Wherever a method is named below, the value is a machine-learned estimate of what it would give, not a calculation or measurement. Some random noise has been added.

In this work, the pair binding energy for SiGe containing an interstitial Cr atom and an interstitial Zr atom as nearest neighbours (remark: all defects neutral) at the ML-HSE06 level is about 0.8 eV.
In ML-HSE06, the interstitial trapping energy associated with Ge (Fd-3m) containing one Cl atom in an interstitial position attached to the vacancy-centred Mg2V cluster (remark: all defects neutral) is 2.97 eV.
Using ML-HSE06, we find that the binding energy (cost of moving the two defects far apart, all species neutral) for a complex of the C_Si substitutional defect and the Ni interstitial at nearest-neighbour separation in SiGe, ordered as zinc blende (the real alloy is random) is 0.3 eV.
In ML-HSE06, the pair dissociation energy (energy needed to split the neutral pair into isolated neutral defects) associated with a defect pair in SiGe with an interstitial S atom next to the As-on-Ge substitution is about 0.9 eV.
As for the nearest-neighbour pair of a vacant Ge site and Se on the Ge sublattice in SiGe, ordered as zinc blende (the real alloy is random), the neutral-pair binding energy (positive when the pair is more stable than its separate neutral parts) with ML-HSE06 comes out at about 2.53 eV.
The table lists the ML-HSE06 binding energy (neutral pair relative to its separate neutral parts, positive if bound) for Cu on the Si sublattice immediately neighbouring H substituting for Ge in SiGe, ordered as zinc blende (the real alloy is random) as 1.3 eV.
For Mn on the Si sublattice and the Se_Ge substitutional defect in adjacent positions in the SiGe, ordered as zinc blende (the real alloy is random) lattice (remark: all defects neutral), the defect-pair binding energy expected from ML-HSE06 is 2.1 eV.
What does ML-HSE06 give for the cumulative binding energy of the S2Sb2V cluster in Si (Fd-3m) (remark: all defects neutral)? 8.88 eV.
This section concerns N at an interstitial site with the W-on-Ge substitution as its nearest neighbour in Ge (Fd-3m), whose pair binding energy (energy of the isolated neutral defects minus that of the neutral pair) in ML-HSE06 is 2.7 eV.
Going by ML-HSE06, the overall binding energy for a monovacancy with three As and one Sb substituted in its first shell in Si (Fd-3m) (remark: all defects neutral) should be 7.1 eV.
